Machine-learning estimates, not calculations

When a film of MnAl(001) [P4/mmm] on Si(111) [Fd$\bar{3}$m] is calculated with surrogate r2SCAN+rVV10 (remark: this method failed a lab check: work of separation), the work of separation per unit area is 3.34 J/m2. When a film of ZnS(100) [F$\bar{4}$3m] on Si(100) [Fd$\bar{3}$m] is calculated with surrogate r2SCAN+rVV10, the work of separation per unit area is 1.64 J/m2. We ran surrogate r2SCAN+rVV10 on a film of WB$_2$(0001) [P6$_3$/mmc] on Rh(100) [Fm$\bar{3}$m] and found that its work of separation per unit area is 6.45 J/m2. We ran surrogate r2SCAN+rVV10 on Fm-3m RbI(110) on Ama2 Sr2GeSe4(010) and found that its work of separation per unit area is 0.38 J/m2. We ran surrogate r2SCAN+rVV10 on a film of Nb$_5$Te$_4$(110) [I4/m] on BiOF(001) [P4/nmm] (remark: this method failed a lab check: work of separation) and found that its work of separation per unit area is 0.62 J/m2. We ran surrogate r2SCAN+rVV10 on a film of FePt(001) [P4/mmm] on PbBrF(001) [P4/nmm] (remark: this method failed a lab check: work of separation) and found that its work of separation per unit area is 0.8 J/m2. When the ZnO(10$\bar{1}$0) (wurtzite type)/Be(0001) interface is calculated with surrogate r2SCAN+rVV10 (remark: this method failed a lab check: a work of adhesion's change between two substrates), the interface separation energy is 1.75 J/m2. When P4/mmm FePt(100) on P4/mmm TiAl(110) is calculated with surrogate r2SCAN+rVV10, the work of separation per unit area is 4.71 J/m2. When a film of Ru$_2$Si(010) [Pnma] on Ti$_5$Si$_3$(10$\bar{1}$0) [P6$_3$/mcm] is calculated with surrogate r2SCAN+rVV10, the work of separation per unit area is 5.11 J/m2. We ran surrogate r2SCAN+rVV10 on a film of Ti$_2$AlC(0001) [P6$_3$/mmc] on TaO$_2$(101) [P4$_2$/mnm] and found that its work of separation per unit area is 3.29 J/m2. When P63/mmc Be(0001) on Cmce Ga(001) is calculated with surrogate r2SCAN+rVV10, the work of separation per unit area is 1.87 J/m2. We ran surrogate r2SCAN+rVV10 on a film of AgInSe$_2$(110) [I$\bar{4}$2d] on SrMg$_2$N$_2$(10$\bar{1}$1) [P$\bar{3}$m1] and found that its work of separation per unit area is 0.72 J/m2. We ran surrogate r2SCAN+rVV10 on a film of InAs(111)A [F$\bar{4}$3m] on SiO$_2$(101) [I$\bar{4}$2d] and found that its work of separation per unit area is 1.45 J/m2. We ran surrogate r2SCAN+rVV10 on Fm-3m HfN(100) on Pnnm PtO2(010) (remark: this method failed a lab check: work of separation) and found that its work of separation per unit area is 4.58 J/m2. We ran surrogate r2SCAN+rVV10 on a film of TaN(100) [Fm$\bar{3}$m] on InAs(110) [F$\bar{4}$3m] (remark: this method failed a lab check: work of separation) and found that its work of separation per unit area is 1.22 J/m2. We ran surrogate r2SCAN+rVV10 on P4/nmm PbClF(001) on P-3m1 Ge2As2Te5(0001) and found that its work of separation per unit area is 0.21 J/m2. When a film of Au(100) [Fm$\bar{3}$m] on MnTe(10$\bar{1}$0) [P6$_3$/mmc] is calculated with surrogate r2SCAN+rVV10 (remark: this method failed a lab check: work of separation), the work of separation per unit area is 1.09 J/m2. When a film of Ni$_3$Se$_2$(01$\bar{1}$2) [R32] on MgB$_2$(10$\bar{1}$0) [P6/mmm] is calculated with surrogate r2SCAN+rVV10, the work of separation per unit area is 1.49 J/m2. When a film of VIr$_3$(100) [Pm$\bar{3}$m] on CrB$_4$(101) [Pnnm] is calculated with surrogate r2SCAN+rVV10, the work of separation per unit area is 5.53 J/m2. We ran surrogate r2SCAN+rVV10 on a film of DyNiSb(100) [F$\bar{4}$3m] on BeO$_2$H$_2$(001) [P2$_1$2$_1$2$_1$] and found that its work of separation per unit area is 1.02 J/m2. We ran surrogate r2SCAN+rVV10 on a film of YSi(111) [Cmcm] on BaTiO$_3$(100) [P4mm] (remark: this method failed a lab check: work of separation) and found that its work of separation per unit area is 1.61 J/m2. We ran surrogate r2SCAN+rVV10 on R3c BiFeO3(11-20) on Pna21 CdP2(100) and found that its work of separation per unit area is 1.14 J/m2. When a film of ScF$_3$(110) [Pm$\bar{3}$m] on La$_2$O$_3$(01$\bar{1}$1) [P$\bar{3}$m1] is calculated with surrogate r2SCAN+rVV10, the work of separation per unit area is 1.18 J/m2. When a film of KTbS$_2$(0001) [R$\bar{3}$m] on ZnSe(110) [F$\bar{4}$3m] is calculated with surrogate r2SCAN+rVV10, the work of separation per unit area is 0.24 J/m2. We ran surrogate r2SCAN+rVV10 on Fm-3m RbBr(100) on C2/c ZnSiO3(110) and found that its work of separation per unit area is 0.48 J/m2. We ran surrogate r2SCAN+rVV10 on a film of RhSi(100) [P2$_1$3] on BaSnO$_3$(100) [Pm$\bar{3}$m] (remark: this method failed a lab check: work of separation) and found that its work of separation per unit area is 1.69 J/m2. When a film of Ir$_3$Ge$_7$(110) [Im$\bar{3}$m] on Ta$_6$S(001) [C2/c] is calculated with surrogate r2SCAN+rVV10, the work of separation per unit area is 4.82 J/m2. We ran surrogate r2SCAN+rVV10 on a film of RbAgO(110) [I4/mmm] on AlN(11$\bar{2}$0) [P6$_3$mc] and found that its work of separation per unit area is 0.77 J/m2. When Pm-3m HoMg(100) on C2/m Hf2Te(001) is calculated with surrogate r2SCAN+rVV10, the work of separation per unit area is 1.78 J/m2. When a film of Au(110) [Fm$\bar{3}$m] on K$_2$S$_3$(100) [Cmc2$_1$] is calculated with surrogate r2SCAN+rVV10 (remark: this method failed a lab check: work of separation), the work of separation per unit area is 0.87 J/m2. We ran surrogate r2SCAN+rVV10 on Pm-3m SrTl(111) on P41212 SiO2(001) (remark: this method failed a lab check: work of separation) and found that its work of separation per unit area is 2.54 J/m2. When a film of Ta$_3$B$_2$(100) [P4/mbm] on SnO$_2$(110) [P4$_2$/mnm] is calculated with surrogate r2SCAN+rVV10 (remark: this method failed a lab check: work of separation), the work of separation per unit area is 3.27 J/m2.